Surrogate-model predictions

ML-estimated r2SCAN+rVV10 gives Ni (110) grown on rhombohedral BaTiO₃ (11-20) (remark: this method failed a lab check: work of separation) an ideal work of separation of 1.4 J/m2.
ML-estimated r2SCAN+rVV10 gives NbO (110) grown on Sr₂GeSe₄ (010) (remark: this method failed a lab check: work of separation) an ideal work of separation of 1.6 J/m2.
ML-estimated r2SCAN+rVV10 gives P63/mmc NiSb(10-10) on P3121 GeO2(10-10) (remark: this method failed a lab check: work of separation) an ideal work of separation of 1.3 J/m2.
ML-estimated r2SCAN+rVV10 predicts that Fm-3m AcH2(110) on P4/nmm PbClF(001) (remark: this method failed a lab check: work of separation) has an ideal work of separation of 0.7 J/m2.